Learned estimates of DFT results for materials that may not exist (not simulated directly).

ML-r²SCAN predicts that C2O2Cl2 (Pbca) has an isotope-pure κ_ph at room temperature, averaged over directions (BTE, r2SCAN) of 1.22 W m-1 K-1.
ML-r2SCAN+U predicts that Bi2ScCrO6 (Pnma) (at 300 K) has an isotopically pure lattice thermal conductivity of 2.44 W m-1 K-1.
ML-r2SCAN+rVV10 gives BiGeS4 (P21212) (at 300 K) an isotopically pure lattice thermal conductivity of 0.97 W m-1 K-1.
ML-r2SCAN+rVV10 gives Cs2CeBr4I2 (C2/m) (at 300 K) an isotopically pure lattice thermal conductivity of 0.316 W m-1 K-1.
ML-r2SCAN+U gives Sr14Hg3Ir2F42 (I4/m) (at 300 K) an isotopically pure lattice thermal conductivity of 1.49 W m-1 K-1.
ML-r²SCAN predicts that Ba3CaPd4S8 (P21) (at 300 K) has an isotopically pure lattice thermal conductivity of 0.99 W m-1 K-1.
ML-r2SCAN+rVV10 gives Mg3B2Se6 (R3) (at 300 K) an isotopically pure lattice thermal conductivity of 2.81 W m-1 K-1.
ML-r²SCAN predicts that Ba4GaTaO8 (Cmmm) (at 300 K) has an isotopically pure lattice thermal conductivity of 4.4 W m-1 K-1.
ML-r2SCAN+rVV10 predicts that Pb15TiO17 (Pmm2) (at 300 K) has an isotopically pure lattice thermal conductivity of 2.86 W m-1 K-1.
ML-r²SCAN gives Al4Cr3O12 (Pmma) an isotope-pure κ_ph at room temperature, averaged over directions (BTE, r2SCAN) of 15.6 W m-1 K-1.
ML-r²SCAN gives Na3Li(N3)4 (P422) (temperature: 300) an isotope-pure κ_ph at room temperature, averaged over directions (BTE, r2SCAN) of 1.11 W m-1 K-1.
ML-r²SCAN gives La2Al4O9 (P21212) an isotope-pure κ_ph at room temperature, averaged over directions (BTE, r2SCAN) of 2.63 W m-1 K-1.